A fitted model's guesses for possibly hypothetical materials

Task: estimate the ML-PBEsol result for the (310) surface of Y4GaZrS4 (space group I4/m).
Answer: electron work function 3.0 eV

Q: What does ML-r2SCAN with HSE06 band edges give for Er replacing Sr in SrSiO₃ (space group P-1) (in the growth regime where the defect forms most readily) (remark: further charges may be stable)?
A: The formation energy (EF = Eg/2) is -0.6 eV.

Task: estimate the ML-r2SCAN result for the (10-11) surface plane of gallium β-alumina (GaAl₁₁O₁₇).
Answer: ionisation energy 5.5 eV

Task: estimate the ML-r2SCAN result for Cu₄ZrTe₄ (space group I-42m).
Answer: effective mass of electrons 0.8 m_e

Q: What does ML-r2SCAN+rVV10 give for Ti(0001)/OsB₂(110) (remark: this method failed a lab check)?
A: The ideal work of separation is 5.6 J m-2.

Q: What does ML-r2SCAN with HSE06 band edges give for Be replacing B in SrB₂O₄ (space group Pbcn) (in the growth regime where the defect forms most readily) (remark: further charges may be stable)?
A: The formation energy (EF = Eg/2) is 0.9 eV.

Task: estimate the ML-DD-RSH-CAM result for F replacing O in BaSc₂O(YO₃)₂ (space group R32) (remark: further charges may be stable).
Answer: (+1/0) level relative to the valence band maximum 6.1 eV

Q: What does ML-r2SCAN+rVV10 give for amorphous Ni65Al26Zr9 oxynitride with 41% N (remark: a learned potential made the glass)?
A: The volumetric mass density is 4.9 g/cc.